Calculated results with some random noise added

cubic yttrium(III) oxide (space group Ia-3, #206), (Hf$_{Y}$ + O$_{i}$) complex
functional: approximate DFT-HSE06
(-/+) CTL above the VBM: 1.56 eV

4H-silicon carbide, (Si$_{C}$ + N$_{i}$) complex
functional: approximate DFT-HSE06
remark: Si_C–N_i(+3) can rearrange into a lower defect; Si_C–N_i can rearrange into a lower defect
(+/3+) CTL above the VBM: 0.66 eV

m-hafnium dioxide, (Zr$_{Hf}$ + V$_{O}$) complex
functional: approximate DFT-HSE06
(0/+) CTL above the VBM: 3.94 eV

zinc blende gallium(III) arsenide (space group F-43m, #216), (B$_{Ga}$ + S$_{As}$) complex
functional: approximate DFT-HSE06
(0/+) CTL above the VBM: 0.73 eV

c-indium sesquioxide, point defect Mo$_{In}$
functional: approximate DFT-HSE06
(+/2+) CTL above the VBM: 2.31 eV

rutile SnO2 (space group P42/mnm), Al on Sn's site next to a vacancy of O
functional: approximate DFT-HSE06
remark: at or just beyond a band edge in HSE06
(0/+) CTL above the VBM: 3.13 eV

rutile germanium oxide (space group P4$_{2}$/mnm, #136), (N$_{O}$ + H$_{i}$) complex
functional: approximate DFT-HSE06
remark: N_O–H_i(+4) may not be converged
(+/4+) CTL above the VBM: 0.47 eV

hexagonal lanthanum(III) oxide, (V$_{O}$ + V$_{O}$) complex
functional: approximate DFT-HSE06
(0/+) CTL above the VBM: 4.53 eV

alpha-aluminium oxide (space group R-3c, #167), (Cl$_{O}$ + V$_{O}$) complex
functional: approximate DFT-HSE06
(0/+) CTL above the VBM: 7.37 eV

monoclinic zirconium oxide (space group P2$_{1}$/c, #14), (N$_{O}$ + Ta$_{Zr}$) complex
functional: approximate DFT-HSE06
(0/3+) CTL above the VBM: 1.61 eV

h-boron nitride, (B$_{N}$ + B$_{N}$) complex
functional: approximate DFT-HSE06
(2-/-) CTL above the VBM: 5.42 eV

tetragonal hafnium orthosilicate (space group I4$_{1}$/amd, #141), (Si$_{Hf}$ + H$_{i}$) complex
functional: approximate DFT-HSE06
(-/+) CTL above the VBM: 4.2 eV